Surrogate-model predictions

[ML-predicted DFT-HSE06] cubic BN (F-43m, cubic), iron–iron defect pair (Fe_B–Fe_i): Eb for Fe_B[-1] + Fe_i[0] -> (Fe_B-Fe_i)[-1] (energy cost of separating the pair) = 1.48 eV
[ML-predicted DFT-HSE06] theta-Al2O3, fluorine–zinc defect pair (F_O–Zn_Al): Eb for F_O[+1] + Zn_Al[0] -> (F_O-Zn_Al)[+1] (energy cost of separating the pair) = 0.44 eV
[estimated DFT-HSE06] wurtzite ZnO (P63mc), Nb on Zn's site next to Si on Zn's site: Eb for Nb_Zn[+3] + Si_Zn[+2] -> (Nb_Zn-Si_Zn)[+5] (energy cost of separating the pair) = -2.21 eV
[estimated DFT-HSE06] Si-I, silver–nitrogen defect pair (Ag_Si–N_i): Eb for neutral defects (energy cost of separating the pair) = 1.45 eV
[estimated DFT-HSE06] monoclinic HfO2, fluorine–carbon defect pair (F_O–C_i): Eb for F_O[+1] + C_i[0] -> (F_O-C_i)[+1] (energy cost of separating the pair) = 0.22 eV
[surrogate DFT-HSE06] wurtzite GaN, carbon–gallium defect pair (C_Ga–Ga_i): Eb for C_Ga[+1] + Ga_i[+3] -> (C_Ga-Ga_i)[+4] (energy cost of separating the pair) = 1.16 eV
[estimated DFT-HSE06] C-type Y2O3, germanium–titanium defect pair (Ge_Y–Ti_Y): Eb for Ge_Y[+1] + Ti_Y[+2] -> (Ge_Y-Ti_Y)[+3] (energy cost of separating the pair) = 0.21 eV
[estimated DFT-HSE06] cubic C (Fd-3m, cubic), gold–vacancy pair (Au_C–V_C): Eb for Au_C[-1] + V_C[-1] -> (Au_C-V_C)[-2] (energy cost of separating the pair) = 6.99 eV
[surrogate DFT-HSE06] tetragonal SrTiO3 (I4/mcm), Ti on O's site next to interstitial Cr: Eb for Ti_O[+2] + Cr_i[+1] -> (Ti_O-Cr_i)[+3] (energy cost of separating the pair) = 0.58 eV
[ML-estimated DFT-HSE06] rutile SnO2, calcium–hydrogen defect pair (Ca_Sn–H_i): Eb for EF at midgap (energy cost of separating the pair) = 1.4 eV
[surrogate DFT-HSE06] wurtzite AlN (P63mc), Ga on Al's site next to Sb on Al's site: Eb for Ga_Al[0] + Sb_Al[-2] -> (Ga_Al-Sb_Al)[-2] (energy cost of separating the pair) = 0.11 eV
[estimated DFT-HSE06] 2H-WS2 (P63/mmc), Si on W's site next to interstitial Cr: Eb for EF at the VBM (energy cost of separating the pair) = 1.29 eV